Machine-learning estimates, not calculations

a tetragonal TiAlN₂(001) [rock salt (100)]/cuprite Cu₂O(110) junction was studied in surrogate r²SCAN+rVV10 (remark: this method failed a lab check: work of separation), where its work of separation equals 2.5 J/m2.
Within surrogate r²SCAN+rVV10, a B32 LiGa(110)/tetragonal AgInSe₂(101) junction (remark: this method failed a lab check: work of separation) is found to have a work of separation of 1.2 J/m2.
Within surrogate r²SCAN+rVV10, a cubic MgAu(110)/cubic Ba₃SnO(100) junction is found to have a work of separation of 1.3 J/m2.
a B2 NdZn(100)/monoclinic NbTe₂(201̄) junction was studied in surrogate r²SCAN+rVV10, where its work of separation equals 1.8 J/m2.
a cubic LaPd₃(111)/orthorhombic ScAlN₂(100) [wurtzite (11-20)] junction was studied in surrogate r²SCAN+rVV10 (remark: this method failed a lab check: work of separation), where its work of separation equals 1.8 J/m2.
Within surrogate r²SCAN+rVV10, Fd-3m MgCu2(111) on Fm-3m TiN(100) is found to have a work of separation of 1.8 J/m2.
Within surrogate r²SCAN+rVV10, a bct In(110)/rhombohedral Ti₂O₃(0001) junction is found to have a work of separation of 1.5 J/m2.
an orthorhombic Nb₃B₄(001)/orthorhombic Ca₂Si(100) junction was studied in surrogate r²SCAN+rVV10 (remark: this method failed a lab check: work of separation), where its work of separation equals 2.2 J/m2.
Within surrogate r²SCAN+rVV10, Fm-3m NaH(100) on C2/c LaNbO4(110) is found to have a work of separation of 0.7 J/m2.
Within surrogate r²SCAN+rVV10, a face-centered cubic Au(111)/tetragonal NbP(103) junction is found to have a work of separation of 1.9 J/m2.
Within surrogate r²SCAN+rVV10, a NaCl-type InTe(110)/orthorhombic FeAl₃Si₂(110) junction is found to have a work of separation of 1.2 J/m2.
CuPd(110) on a β-silicon nitride-structured Si₃N₄(101̄0) substrate was studied in surrogate r²SCAN+rVV10 (remark: this method failed its lab check), where its work of separation equals 2.3 J/m2.
Pm-3m CsAu(100) on Imma Zn2SnO4(001) [spinel (100)] was studied in surrogate r²SCAN+rVV10, where its work of separation equals 1 J/m2.
a rhombohedral InSe(0001)/cubic Tl₂PtCl₆(111) junction was studied in surrogate r²SCAN+rVV10, where its work of separation equals 0.3 J/m2.
Within surrogate r²SCAN+rVV10, a hexagonal Nb₂GaC(0001)/rosiaite-type PbSb₂O₆(101̄2) junction (remark: this method failed a lab check: work of separation) is found to have a work of separation of 3.8 J/m2.
a tetragonal V₃B₂(201)/CuAu-type NbIr(110) junction was studied in surrogate r²SCAN+rVV10, where its work of separation equals 5.4 J/m2.
Within surrogate r²SCAN+rVV10, a rhombohedral RbHoO₂(101̄4)/ferroelectric orthorhombic HfO₂(110) junction is found to have a work of separation of 1.7 J/m2.
a tetragonal LaOF(101)/cubic BAs(111)B junction was studied in surrogate r²SCAN+rVV10, where its work of separation equals 0.6 J/m2.
Ce(111) on a B-terminated W₂B(001) substrate was studied in surrogate r²SCAN+rVV10 (remark: this method has passed no lab check, and failed one on pairs that react), where its work of separation equals 3.5 J/m2.
Within surrogate r²SCAN+rVV10, a cubic Fe(100)/half-Heusler DyNiSb(110) junction (remark: this method failed a lab check: work of separation) is found to have a work of separation of 2.7 J/m2.
Within surrogate r²SCAN+rVV10, a cubic TmMg(100)/hexagonal ZrB₂(112̄0) junction is found to have a work of separation of 3.4 J/m2.
Within surrogate r²SCAN+rVV10, a hexagonal Ru₇B₃(101̄0)/rhombohedral BaGeF₆(101̄0) junction (remark: this method failed a lab check: work of separation) is found to have a work of separation of 0.5 J/m2.
a ζ-Fe2N-type W₂C(010)/β-Ta₂N(0001) junction was studied in surrogate r²SCAN+rVV10, where its work of separation equals 6 J/m2.
Within surrogate r²SCAN+rVV10, Imma BaAg2(011) on P4/mmm MnIr(112) is found to have a work of separation of 2.2 J/m2.